Machine-learning estimates for known or invented materials (not first-principles results):

We ran ML-r2SCAN+rVV10 with HSE06 band edges on P21/c Mg3P2O8(011) with a Pbca HfO2(011) overlayer and found that its valence offset (film less substrate) is 0.62 eV.